Surrogate-model predictions

β-Si3N4 (P63/m), Ca on Si's site next to Sc on Si's site by surrogate HSE06 (remark: shallow levels aren't counted) -> charge-state transition level (2−/3−) under the CBM 3.16 eV